Surrogate-model predictions

According to surrogate r²SCAN+rVV10, R-3m PdCoO2(01-15) on P63/mmc LiNbO2(0001) (remark: this method failed a lab check: work of separation) has an ideal work of separation (W_sep) of 2 J/m2.
According to surrogate r²SCAN+rVV10, HfO2 (011) [Pbca] covered by trigonal GeO2 (10-10) has an ideal work of separation (W_sep) of 2.9 J/m2.
At the surrogate r²SCAN+rVV10 level, orthorhombic SiSe2 (010) covered by β-Mo2N (001) (remark: this method failed a lab check: work of separation) shows an ideal work of separation (W_sep) of 1.8 J/m2.
According to surrogate r²SCAN+rVV10, cubic RhSi (110) covered by cubic CoSi2 (110) has an ideal work of separation (W_sep) of 3.1 J/m2.
According to surrogate r²SCAN+rVV10, Li(110) on Y2Si2O7(110) (thortveitite structure) (remark: this method failed a lab check: a work of adhesion's change between two substrates) has a separation work of 1.2 J/m2.
At the surrogate r²SCAN+rVV10 level, B20 PdGa (110) covered by cubic LaCd (110) shows an ideal work of separation (W_sep) of 2.7 J/m2.
According to surrogate r²SCAN+rVV10, tetragonal Ba4As2O (001) covered by cubic FeNi3 (100) (remark: this method failed a lab check: work of separation) has an ideal work of separation (W_sep) of 1.8 J/m2.
According to surrogate r²SCAN+rVV10, P-31c Ti3O(0001) on Pm-3m TbHg(111) has an ideal work of separation (W_sep) of 3.2 J/m2.
According to surrogate r²SCAN+rVV10, rhombohedral Ni3S2 (21-31) covered by hexagonal Zr5Al3C (10-11) has an ideal work of separation (W_sep) of 3.2 J/m2.
At the surrogate r²SCAN+rVV10 level, orthorhombic V3B4 (110) covered by hexagonal Tc (0001) shows an ideal work of separation (W_sep) of 4.8 J/m2.
At the surrogate r²SCAN+rVV10 level, P-3m1 Sm2O2S(0001) on P-6m2 GaSe(0001) shows an ideal work of separation (W_sep) of 0.4 J/m2.
According to surrogate r²SCAN+rVV10, tetragonal ZrO2 (100) covered by rhombohedral ZnTiO3 (10-14) has an ideal work of separation (W_sep) of 1.7 J/m2.